Q: What does ML-r2SCAN give for Sm$_3$Nb$_6$Sn$_5$ (#71)?
A: The shear modulus is 50 GPa.

Task: estimate the ML-r2SCAN result for CRh3Tm (No. 221).
Answer: shear modulus 91 GPa

Q: What does ML-r2SCAN give for Dy$_3$CoGe$_3$ (#8)?
A: The shear modulus is 55 GPa.

Task: estimate the ML-r2SCAN result for Mg$_3$Ni$_7$B$_2$ (#166).
Answer: shear modulus 74 GPa